However they are worded, all statements below give machine-learned estimates of the named method's results, not calculations or measurements. Some random noise has been added.

Using ML-DFT-r2SCAN, we find that the interface segregation energy for the amorphous La₀.₈Si₀.₂O₁.₆/Si(100) heterointerface hosting a single chromium interstitial (remark: an idealized interface; a learned potential made the glass) is -0.4 eV.
For reference, the ML-DFT-HSE06 E$_{b}$ (neutral pair from neutral constituents, isolated defects minus complex) for a Zn$_\text{Al}$-Si$_\text{As}$ pair in zinc-blende AlAs (F$\bar{4}$3m, #216) is 0.29 eV.
Within ML-DFT-r2SCAN, the segregation energy per atom (most stable interface position minus a position inside the semiconductor) for the Ni_i defect where ReSi meets Si(111) (remark: an idealized interface) comes to -1.6 eV.
Q: What is the ML-DFT-HSE06 binding energy of the complex (neutral defects, positive means attraction) for In on Si's site next to interstitial S in diamond cubic Si (Fd-3m)? A: 0.64 eV.
With ML-r2SCAN+rVV10, the relaxed interfacial work of separation for the In(101)/Al-terminated 211 MAX-structured V₂AlC(0001) interface with nitrogen at a dose of 6.2e14 cm^-2 (remark: this method has passed no lab check, and failed one on pairs that react) is 1.0 J/m².
With ML-DFT-HSE06, the trap binding energy (last interstitial only, all species neutral, positive if trapped) for vanadium at an interstitial site trapped by a vacancy with four B on neighbouring lattice sites in diamond cubic Si (Fd-3m) is 3.0 eV.
Question: For the Ru_Si–Cu_Ge pair in zinc blende Si0.5Ge0.5 (F-43m, #216, alloy with ordered site occupancy), what is the binding energy (positive if they attract) (between neutral defects) in ML-DFT-HSE06? Answer: 0.8 eV.
For a substitutional antimony atom sitting between the NiP film and the Si(110) surface (remark: an idealized interface), the ML-DFT-r2SCAN segregation energy (best interface site versus semiconductor bulk, negative values favour pile-up) is -1.21 eV.
The entry for TiN(001) on La-terminated X1 oxyorthosilicate-structured La₂SiO₅(010) with 8.1 atoms/nm² of nitrogen between them (remark: this method failed a lab check: a work of adhesion's change between two substrates) records the ML-r2SCAN+rVV10 work of adhesion (energy per area to part the interface into relaxed surfaces, leaving the impurity where the energy is lower) as 0.9 J/m².
